ML-r²SCAN+rVV10 predicts that hexagonal AlSbSiSe2 in P63mc, No. 186 has a Young's modulus of elasticity of 46.0 GPa.